{"compound": "C6H12CaGeO12", "space_group": "R3m", "method": "ML-r2SCAN+U+rVV10", "electron band mass [m0]": 4}
{"compound": "amorphous Nb0.51Ti0.34W0.09In0.06O2.31", "method": "ML-r2SCAN+rVV10", "remark": "a learned potential made the glass", "formation energy relative to the pure elements [eV/atom]": -2.9}
{"compound": "CaHfAs2", "space_group": "No. 2", "method": "ML-r²SCAN", "hole mass [m0]": 0.4}
{"compound": "Fm-3m ThN(111) on R-3m NaHF2(01-12)", "method": "ML-r2SCAN+rVV10 with HSE06 band edges", "remark": "this method failed a lab check", "n-type Schottky barrier [eV]": 1.3}
{"compound": "La4S4O11", "space_group": "No. 65", "method": "ML-r2SCAN+U and PBEsol+U", "ε(0)": 14}
{"compound": "GeSb2Te4(0001)/OsAl2(001) heterojunction", "method": "ML-r2SCAN+rVV10 with HSE06 band edges", "valence band offset (film relative to the substrate) [eV]": 0.4}
{"compound": "Sb", "space_group": "I4/mmm", "system": "dilute Bi solute", "method": "ML-r²SCAN", "solution enthalpy referenced to the pure solute element [eV]": 0.2}
{"compound": "magnesium selenide", "space_group": "No. 160", "method": "ML-HSE06", "estimated E_gap [eV]": 3.6}
{"compound": "BaZrGe2O7", "space_group": "No. 5", "method": "ML-HSE06", "electronic part of the relative permittivity (εel)": 3.3}
{"compound": "TiN(110)–single-layer HfSe2 interface", "method": "ML-r2SCAN+rVV10 with HSE06 band edges", "remark": "this method failed a lab check", "n-type Schottky barrier [eV]": 0.1}
{"compound": "TlHoO2(OH)2", "space_group": "No. 8", "method": "ML-r2SCAN+rVV10", "shear modulus μ [GPa]": 38}
{"compound": "Na2MnSnTe4", "space_group": "I-42m", "system": "(100) surface", "method": "ML-r²SCAN", "specific surface energy [J/m^2]": 0.2}
{"compound": "Na(110) on TiO2(001) (brookite structure)", "method": "ML-r2SCAN+rVV10 with HSE06 band edges", "n-type Schottky barrier [eV]": 0.2}
{"compound": "Co2Zr3O6(BO3)2", "space_group": "R-3", "method": "ML-HSE06", "estimated E_gap [eV]": 3.6}
{"compound": "CdS0.5Se0.5/Hg0.0625Zn0.9375Te on GaSb(001)", "method": "ML-HSE06 with spin–orbit coupling", "remark": "this method failed a lab check", "valence band offset (first layer relative to the second layer) [eV]": -1.0}
{"compound": "amorphous Lu0.61Bi0.39Ox", "method": "ML-r2SCAN+rVV10", "remark": "a learned potential made the glass", "mass density ρm [g cm⁻³]": 9.0}